A fitted model's guesses

tetragonal dihafnium silicide (211) on top of orthorhombic Cu₂CdSiSe₄(010) was studied in ML-r2SCAN+rVV10 with HSE06 band edges (remark: this method failed a lab check), where its electron barrier equals 0.51 eV.
Within ML-r2SCAN with hybrid band edges, the Ta₀.₉La₀.₁O₂.₄/indium antimonide heterojunction (remark: a learned potential made the glass; this method failed a lab check) is found to have an electron barrier of 2.44 eV.
Within ML-r2SCAN+rVV10, tantalum monoboride (111) (CrB type) with a platinum(111) overlayer (remark: this method failed a lab check) is found to have a work of separation of 5.00 J/m².
a (001)-oriented MoO₃ surface in #19 (from the bulk band edges) was studied in ML-DFT-r2SCAN, where its ionization energy equals 8.43 eV.
Within ML-r2SCAN with HSE06 band edges, Al on the As site (AlAs) in AlIn₂AsSe₃ in #1 (remark: further charges may be stable) is found to have a transition level above valence band (0/-1) of 1.11 eV.
the tetragonal zinc indium selenide (100)/cubic lutetium titanate (100) heterointerface, fit 3 was studied in ML-r2SCAN+rVV10 with HSE06 band edges, where its valence offset (film less substrate) equals 1.52 eV.
Sr₂Ag₂O₃ in #166 was studied in ML-DFT-r2SCAN, where its estimated band gap equals 1.63 eV.
the Ti₀.₉Ga₀.₁O₁.₉₅/gallium arsenide heterojunction was studied in ML-r2SCAN with hybrid band edges (remark: a learned potential made the glass; this method failed a lab check), where its electron barrier equals 0.61 eV.
The (0001) surface of KIr3B2 in P-3c1 was studied in ML-r2SCAN+rVV10, where its work function equals 2.19 eV.
Within ML-DFT-r2SCAN, a (110)-oriented B2 ZnTb surface is found to have a surface energy of 1.14 J/m2.
Nb₂Tl₄O₁₁ in #2 was studied in ML-DFT-r2SCAN, where its shear modulus equals 38.1 GPa.
Within ML-DFT-HSE06, a (201)-oriented NiCa₄O₅ surface in #12 (from the bulk band edges) is found to have an ionization energy of 4.77 eV.
a (201̄)-oriented GaZnNi₂ surface in #4 was studied in ML-DFT-r2SCAN, where its surface energy equals 1.57 J/m2.
Within ML-r2SCAN with HSE06 band edges, ScAs on Ge(111) (remark: this method failed a lab check) is found to have an electron barrier of 0.33 eV.
amorphous Ge₁₄S₁₉Sb₁₁Se₅₆ was studied in ML-r2SCAN with HSE06's shift (remark: a learned potential made the glass; this method failed a lab check), where its estimated Tauc gap equals 1.70 eV.
Within an ML model of a dielectric-dependent hybrid + SOC, the interface of Y₀.₅Bi₀.₅ScO₃ with strontium hafnate, strained to CaTiO₃ (001) (remark: this method failed a lab check) is found to have an electron barrier from the first layer into the second of 0.63 eV.